Surrogate-model predictions

ML-r²SCAN+rVV10 run on Ag2BaGeS4(110) on a Te2O5(100) substrate finished: work of separation = 1.08 J/m2
ML-r²SCAN+rVV10 run on PaAs(100) on a Sr3Ti2O7(001) substrate (remark: this method failed a lab check: work of separation) finished: work of separation = 2.1 J/m2
ML-r²SCAN+rVV10 run on Tc(0001) on a KNdS2(0001) substrate (remark: this method failed a lab check: work of separation) finished: work of separation = 0.47 J/m2
ML-r²SCAN+rVV10 run on P63/m Nb3Se4(11-20) on P63/m Ti3Se4(11-20) finished: work of separation = 1.61 J/m2
ML-r²SCAN+rVV10 run on Fe(110) on a La4O4Se3(110) substrate (remark: this method failed a lab check: work of separation) finished: work of separation = 1.6 J/m2
ML-r²SCAN+rVV10 run on LaMg2(100) on a Ni3P(100) substrate finished: work of separation = 2.96 J/m2
ML-r²SCAN+rVV10 run on MgSe2(110) on a Mg2Si(110) substrate finished: work of separation = 1.5 J/m2
ML-r²SCAN+rVV10 run on RbHoO2(10-14) on a ferroelectric orthorhombic HfO2(110) substrate finished: work of separation = 1.7 J/m2
ML-r²SCAN+rVV10 run on Pt5Se4(001) on a MgPd(100) substrate finished: work of separation = 2.1 J/m2
ML-r²SCAN+rVV10 run on YB6(111) on a Ta4AlC3(0001) substrate finished: work of separation = 3.5 J/m2
ML-r²SCAN+rVV10 run on Pm-3m LaMg(110) on P63/mmc Ti(10-11) finished: work of separation = 2.48 J/m2
ML-r²SCAN+rVV10 run on NiMnSb(100) on a ZrSiO4(110) substrate (remark: this method failed a lab check: work of separation) finished: work of separation = 1.14 J/m2
ML-r²SCAN+rVV10 run on TbZn(110) on a CuGaSe2(101) substrate (remark: this method failed a lab check: work of separation) finished: work of separation = 2 J/m2
ML-r²SCAN+rVV10 run on V3Si(100) on a PdSi(101) substrate finished: work of separation = 3.5 J/m2
ML-r²SCAN+rVV10 run on ScPt3(111) on an YCo5(0001) substrate finished: work of separation = 4.01 J/m2
ML-r²SCAN+rVV10 run on Sn(110) on a ZrTe2(0001) substrate finished: work of separation = 0.41 J/m2
ML-r²SCAN+rVV10 run on HfB2(11-20) on a Pt3Te4(0001) substrate finished: work of separation = 1.55 J/m2
ML-r²SCAN+rVV10 run on NdCd(100) on a Ru4Si3(001) substrate finished: work of separation = 3.78 J/m2
ML-r²SCAN+rVV10 run on NiGe(101) on a MoSi2(001) substrate finished: work of separation = 3.13 J/m2
ML-r²SCAN+rVV10 run on Na(110) on a MoP(10-10) substrate finished: work of separation = 1.71 J/m2
ML-r²SCAN+rVV10 run on Ag(100) on a Cu3Au(100) substrate finished: work of separation = 2.75 J/m2
ML-r²SCAN+rVV10 run on Pt(001) bonded to B-terminated ScB2(0001) (aluminium diboride type) (remark: this method has passed no lab check, and failed one on pairs that react) finished: work of separation = 5.12 J/m2
ML-r²SCAN+rVV10 run on Mo(110) on a NbO(100) substrate finished: work of separation = 4.63 J/m2
ML-r²SCAN+rVV10 run on Ni3P(110) on a NdSb(100) substrate finished: work of separation = 1.84 J/m2